crystal & space group & system & theory & work function [eV] \\
\hline
TmMn6In6 & P6/mmm & (0001) surface & ML-DFT (r2SCAN) & 4.4 \\